README: all listed values are machine-learned estimates of what the stated method would give and should not be cited as calculations or measurements. Some random noise has been added.

For the nearest-neighbour configuration of a single S interstitial and Y on the Ge sublattice in SiGe, surrogate HSE06 gives the pairing energy (isolated neutral defects minus neutral pair, positive if bound) as about 2.37 eV.
The predicted neutral binding energy (referenced to the two isolated neutral defects, positive if pairing is favoured) for a defect pair in crystalline InGaZnO4, with Ga and Zn ordered in rows with an interstitial W atom next to an extra Zr atom between lattice sites, using surrogate HSE06, is about 0.3 eV.
The interstitial binding energy (relative to the existing neutral cluster and a distant neutral interstitial, positive if bound) that surrogate HSE06 assigns to a vacancy with two P on neighbouring lattice sites in germanium after capturing an interstitial Zr atom is about 3.7 eV.
The surrogate HSE06 functional places the binding energy (neutral pair relative to its separate neutral parts, positive if bound) for the first-neighbour pair formed by the Ag_i defect and As substituting for O in wurtzite ZnO at about 2.1 eV.
With the surrogate r2SCAN functional, the separation energy per unit area (after relaxation, impurity kept on the side that minimizes the energy) for the Sb(0001)/NiSi(011) (MnP structure) boundary decorated with 6.0e14 atoms/cm² of C (remark: not checked against measurements) works out to 0.01 J/m².
Estimated interstitial binding energy (relative to the existing neutral cluster and a distant neutral interstitial, positive if bound) for the complex formed when the Hf interstitial joins a vacancy decorated with four P on adjacent substitutional sites in Si (Fd-3m) (surrogate HSE06): 2.3 eV.
For the NiAl(110)/CrB-type VB(101) boundary decorated with S at 0.75 monolayer coverage (remark: this method has passed no lab check, and failed one on pairs that react), we find the surrogate r2SCAN+rVV10 relaxed work of separation to be 2.0 J/m2.
Density functional theory with surrogate HSE06 puts the pairwise binding energy for the Ru_i defect with interstitial Ag as its nearest neighbour in Ge (remark: all defects neutral) at 0.7 eV.
Property: binding energy (separated minus paired, all defects neutral); system: the Cl_O substitutional defect directly beside Nb on the Sn sublattice in litharge-type SnO; surrogate HSE06 value: about 0.6 eV.
The surrogate r2SCAN+rVV10 number for the work of separation (relaxed separated slabs minus the joined interface, per unit area, with the impurity on its preferred side) of the Ag(111)/Ta-ended TaN(10-12) (tungsten carbide structure) interface after the addition of Mn at a dose of 3.5e14 cm^-2 (remark: this method has passed no lab check, and failed one on pairs that react) is 2.6 J/m2.
In surrogate HSE06, the neutral-state binding energy associated with an empty Al lattice site directly beside the Br_O substitutional defect in α-Al2O3 is about 9.3 eV.
For an interface between Mo and Ge(110) containing interstitial Mo (remark: an idealized interface), we find the surrogate r2SCAN segregation energy per dopant atom to be about -3.1 eV.
Result for the complex formed when Mo at an interstitial site joins a cluster of three Be substituted next to a vacancy in silicon, surrogate HSE06 level, attachment energy (one extra neutral interstitial joining a neutral cluster, positive if bound): 2.8 eV.
The predicted binding energy for the nearest-neighbour pair of an added Cr atom on top of the layer and an adsorbed O atom in monolayer MoTe2 (remark: all defects neutral), using surrogate HSE06, is 0.8 eV.
The surrogate HSE06 functional places the pair stabilization energy (energy saved by combining two neutral defects into a neutral complex) for a single B atom replacing Al next to an extra vanadium atom between lattice sites in zinc-blende AlAs at 0.8 eV.
Our surrogate HSE06 estimate of the pair stabilization energy (energy saved by combining two neutral defects into a neutral complex) for the Cl-on-O substitution as a nearest neighbour of In on the Si sublattice in zircon, ZrSiO4 is 6.3 eV.
